Formula & Space group & System & Method & Remark & Result \\
\hline
Mo2Pt & Pnma & (012) surface & an ML model of the study of adsorption in HSE06 (starting from r2SCAN's structures) & - & adsorption energy of S by HSE06 -2.74 eV \\
SrRhSb & P2$_{1}$/c, monoclinic & (100) surface & ML-RPBE & - & adsorption energy of H by RPBE -0.24 eV \\
SrSb$_{2}$F$_{12}$ & P-1, triclinic & substitutional germanium on the antimony site & ML-HSE06 & further charges may be stable & transition level above valence band (0/-1) 2.38 eV \\
amorphous Al47Mo40La13 oxynitride with 14% N & - & - & ML-r2SCAN+rVV10 & a learned potential made the glass & formation energy -2.71 eV/atom \\
Ba$_{2}$CaMg$_{2}$Zn$_{4}$ & C2/m, monoclinic & - & ML-r²SCAN & - & predicted band gap 0.00 eV \\
La$_{2}$O$_{2}$Se(0001) contacted by LaMg(100) & - & - & ML-r2SCAN+rVV10 with HSE06 band edges & this method failed a lab check & electron barrier 0.46 eV \\
RhTe$_{2}$/1L-WS$_{2}$ contact & - & - & ML-r2SCAN+rVV10 with HSE06 band edges & this method failed a lab check & electron barrier 1.12 eV \\
AsCrF6 & R-3 & (01-12) surface, from the bulk band edges & ML-HSE06 & - & ionization energy 9.22 eV \\
InTaS$_{4}$ & I-4, tetragonal & - & ML-HSEsol & - & electronic permittivity 4.99 \\
Sc$_{4}$Mn$_{4}$Cd$_{2}$SiSe$_{10}$ & I-4, tetragonal & selenium-on-cadmium antisite defect & ML-DD-RSH-CAM & further charges may be stable & transition level above valence band (+1/0) 0.52 eV \\
Tl$_{2}$GeS$_{3}$ & Cmc2$_{1}$, orthorhombic & - & ML-r²SCAN & - & bulk modulus 19.3 GPa \\
(HCO$_{3}$)(XeF$_{2}$) & Pnma, orthorhombic & - & ML-r2SCAN+rVV10 & - & hole mass 7.6 m_e \\
Hg2GeSnP4 & I-4 & (110) surface & an ML model of the study of adsorption in HSE06 (starting from r2SCAN's structures) & - & adsorption energy of CO by HSE06 -0.38 eV \\
Ca2MgReAs4 & Pmn21 & - & ML-HSE06 & - & predicted band gap 0.00 eV \\
Cu$_{2}$ZnSiTe$_{4}$(110) contacted by NiB(110) & - & - & ML-r2SCAN+rVV10 with HSE06 band edges & this method failed a lab check & electron barrier 0.59 eV \\
Pt$_{5}$Bi & Cmmm, orthorhombic & (001) surface & ML-RPBE & - & adsorption energy of N by RPBE 0.90 eV \\